| formula | functional | remark | estimated Eg including tail states [eV] |
|---|---|---|---|
| non-crystalline SiLaSrON (25.3 at.% Si, 11.5 at.% La, 2.8 at.% Sr, 40.5 at.% O and 20 at.% N) | ML-HSE06 hybrid DFT | a learned potential made the glass | 4.33 |